Surrogate-model predictions

Fe₃Al(100) deposited on Ba₂MgWO₆(100) | ML-r2SCAN+rVV10 (remark: this method failed a lab check: work of separation) | work of separation: 3.2 J/m^2
Sn(110) deposited on SrMg(100) | ML-r2SCAN+rVV10 | work of separation: 1.8 J/m^2
GeS(001) deposited on BaMgF₄(010) | ML-r2SCAN+rVV10 | work of separation: 0.2 J/m^2
K(110) deposited on TmTl(111) | ML-r2SCAN+rVV10 | work of separation: 0.9 J/m^2